ML-r2SCAN predicts that the (113) surface of Ni2SnSb in Pmmn has a workfunction of 4.60 eV.
ML-r²SCAN+rVV10 predicts that the (011) surface of UAsSe in Immm has a workfunction of 4.82 eV.
ML-r2SCAN gives the tetragonal BiTeMoAsO2 (001) surface in I4/mmm, no. 139 a workfunction of 4.86 eV.
ML-r2SCAN predicts that the (20-21) surface of In2Sn3Pd3Pt6Rh3 in P3 has a workfunction of 4.76 eV.
ML-r2SCAN predicts that the rhombohedral InHf2N (0001) surface in R-3m, no. 166 has a workfunction of 4.34 eV.
ML-r2SCAN predicts that the (11-2) surface of Y8CrCu8Pd7 in Cm has a workfunction of 3.48 eV.
ML-r2SCAN gives the monoclinic W2Ta8Ti (001) surface in C2/m, no. 12 a workfunction of 3.93 eV.
ML-r2SCAN predicts that the tetragonal Ga4AlTi2Hf (114) surface in I-4m2, no. 119 has a workfunction of 4.26 eV.